Machine-learning estimates, not calculations

Task: estimate the ML-predicted r2SCAN+rVV10 result for NaCl-type PaN(100) deposited on β-Mn-type Mo3Al2C(100).
Answer: work of separation 3.17 J/m²

Q: What does ML-predicted r2SCAN+rVV10 give for P63/mmc AuSn(0001) on Fm-3m CoSi2(110)?
A: The work of separation is 2.3 J/m².

Task: estimate the ML-predicted r2SCAN+rVV10 result for cubic ScAl3(111) deposited on CsCl-type YAg(110).
Answer: work of separation 2.27 J/m²

Task: estimate the ML-predicted r2SCAN+rVV10 result for cubic SrPd2(111) deposited on B2 SmRh(111).
Answer: work of separation 2.59 J/m²

Q: What does ML-predicted r2SCAN+rVV10 give for Fm-3m TaC(100) on Fd-3m Gd2Ti2O7(100) (remark: this method failed a lab check: work of separation)?
A: The work of separation is 1.37 J/m².

Task: estimate the ML-predicted r2SCAN+rVV10 result for tetragonal Sr4As2O(001) deposited on MoSi2-type OsAl2(001).
Answer: work of separation 1.16 J/m²

Task: estimate the ML-predicted r2SCAN+rVV10 result for Cmcm Y3Ge4(001) on Pmc21 ScAlN2(100) [wurtzite (11-20)] (remark: this method failed a lab check: work of separation).
Answer: work of separation 1.83 J/m²

Q: What does ML-predicted r2SCAN+rVV10 give for orthorhombic perovskite SrNbO3(010) deposited on cubic perovskite KMgH3(110) (remark: this method failed a lab check: work of separation)?
A: The work of separation is 1.25 J/m².

Q: What does ML-predicted r2SCAN+rVV10 give for cubic Ge(111) deposited on orthorhombic Sr2PdO3(001)?
A: The work of separation is 1.02 J/m².

Task: estimate the ML-predicted r2SCAN+rVV10 result for cubic KBr(100) deposited on cubic ScN(100).
Answer: work of separation 0.35 J/m²

Q: What does ML-predicted r2SCAN+rVV10 give for L12 VRh3(110) deposited on face-centered cubic Au(111)?
A: The work of separation is 3.32 J/m².

Q: What does ML-predicted r2SCAN+rVV10 give for rhombohedral Cs2O(0001) deposited on SiO2(110) [I-42d]?
A: The work of separation is 0.53 J/m².

Task: estimate the ML-predicted r2SCAN+rVV10 result for β-DyH2(111) deposited on distorted antiperovskite Ca3AsN(100) (remark: this method failed a lab check: work of separation).
Answer: work of separation 0.81 J/m²

Task: estimate the ML-predicted r2SCAN+rVV10 result for cubic LaTe(100) deposited on tetragonal Pd4Se(001).
Answer: work of separation 2.75 J/m²

Task: estimate the ML-predicted r2SCAN+rVV10 result for 3C-Ag(100) deposited on orthorhombic YSi(010).
Answer: work of separation 1.82 J/m²

Task: estimate the ML-predicted r2SCAN+rVV10 result for FeB-type ZrGe(110) deposited on cubic ZrRh3(100).
Answer: work of separation 4.3 J/m²

Task: estimate the ML-predicted r2SCAN+rVV10 result for Pm-3m LaPd3(111) on P-31m SrSb2O6(10-11) (remark: this method failed a lab check: work of separation).
Answer: work of separation 1.74 J/m²

Q: What does ML-predicted r2SCAN+rVV10 give for cubic LuMg(110) deposited on tetragonal FeGa3(001) (remark: this method failed a lab check: work of separation)?
A: The work of separation is 2.76 J/m².

Q: What does ML-predicted r2SCAN+rVV10 give for tetragonal SnO2(100) deposited on cubic CdF2(111)?
A: The work of separation is 1.63 J/m².

Q: What does ML-predicted r2SCAN+rVV10 give for orthorhombic YSi(001) deposited on tetragonal Hf3Te2(001)?
A: The work of separation is 0.8 J/m².

Q: What does ML-predicted r2SCAN+rVV10 give for cubic TiN(100) deposited on orthorhombic Ba3P4(100) (remark: this method failed a lab check: work of separation)?
A: The work of separation is 0.73 J/m².

Task: estimate the ML-predicted r2SCAN+rVV10 result for Al(001)/Si-terminated Mo5Si3(110) (remark: this method has passed no lab check, and failed one on pairs that react).
Answer: work of separation 2.14 J/m²

Q: What does ML-predicted r2SCAN+rVV10 give for K(110)/LaGaO3(100) (remark: this method failed a lab check: a work of adhesion's change between two substrates)?
A: The work of separation is 0.76 J/m².

Task: estimate the ML-predicted r2SCAN+rVV10 result for P213 CoSi(100) on Pmc21 AlGaN2(010) [wurtzite (10-10)] (remark: this method failed a lab check: work of separation).
Answer: work of separation 2.09 J/m²

Q: What does ML-predicted r2SCAN+rVV10 give for tetragonal NbRu(111) deposited on hexagonal close-packed Os(0001)?
A: The work of separation is 5.13 J/m².

Task: estimate the ML-predicted r2SCAN+rVV10 result for B2 NdZn(110) deposited on cubic AlAs(110) (remark: this method failed a lab check: work of separation).
Answer: work of separation 1.63 J/m²

Q: What does ML-predicted r2SCAN+rVV10 give for orthorhombic Pd7Se4(010) deposited on cubic PbF2(110) (remark: this method failed a lab check: work of separation)?
A: The work of separation is 0.61 J/m².

Q: What does ML-predicted r2SCAN+rVV10 give for V(110)/MgGa2O4(001) (remark: this method failed a lab check: a work of adhesion's change between two substrates)?
A: The work of separation is 1.88 J/m².

Task: estimate the ML-predicted r2SCAN+rVV10 result for CaCu5-type ThIr5(0001) deposited on hexagonal Ti(10-11).
Answer: work of separation 7.03 J/m²

Q: What does ML-predicted r2SCAN+rVV10 give for P63/mmc NiSb(0001) on P4/mmm MnPt(001)?
A: The work of separation is 3.58 J/m².

Task: estimate the ML-predicted r2SCAN+rVV10 result for CaCu5-type ThIr5(10-10) deposited on monoclinic Y2Si2O7(010) (remark: this method failed a lab check: work of separation).
Answer: work of separation 1.73 J/m²

Q: What does ML-predicted r2SCAN+rVV10 give for I4/mmm MoSi2(110) on P63/mcm Zr5Si3(0001)?
A: The work of separation is 3.68 J/m².